| Crystal | Symmetry | System | Functional | Remark | Result |
|---|---|---|---|---|---|
| ThHfTa2N6 | Pmc21 | (010) surface | ML-r2SCAN | - | VBM depth below vacuum 5.32 eV |
| Bi4Cu4Mg3 | P-4m2 | - | ML-r2SCAN | - | estimated VBM–CBM gap 0.00 eV |
| monolayer MoSi2N4 on As(01-12) | - | - | ML-r2SCAN+rVV10 | - | unrelaxed separation energy per unit area 0.32 J m-2 |
| Ca5GeTe6 | P-3m1 | - | ML-HSE06+D3 | - | estimated VBM–CBM gap 2.33 eV |
| Mg2Er on AlN(10-10) | - | - | ML-r2SCAN with HSE06 band edges | this method failed a lab check; 4f levels left out | n-type barrier height 2.46 eV |
| RbAu (100) on top of CuAlSe2 (110) | - | - | ML-r2SCAN+rVV10 with HSE06 band edges | - | band offset VBM(RbAu) − VBM(CuAlSe2) 0.56 eV |
| TiN (100)/Ni3Si (100) stack, coincidence cell 2 | - | - | ML-r2SCAN+rVV10 | this method failed a lab check | ideal work of separation (W_sep) 3.04 J m-2 |
| ZrSiS (001)/VB (010) stack | - | - | ML-r2SCAN+rVV10 | this method failed a lab check | ideal work of separation (W_sep) 2.52 J m-2 |
| stack with a mixed oxide of ytterbium (75%) and neodymium (25%) between amorphous SiO2 and amorphous HfO2 | - | - | ML-r2SCAN | a learned potential made the glass; this method failed a lab check; the HfO2 is largely crystalline | threshold voltage shift -0.349 V |
| C26H20N2S6 | P-1 | - | ML-r2SCAN+rVV10 | - | m_h* 5.3 m0 |
| amorphous Si90Na10 oxide | - | - | ML-r2SCAN+rVV10 | a learned potential made the glass | modulus of elasticity 65 GPa |
| Ni2PS2 homobilayer | - | - | ML-r2SCAN+rVV10 | this method failed a lab check | work of adhesion (W_ad) 0.382 J m-2 |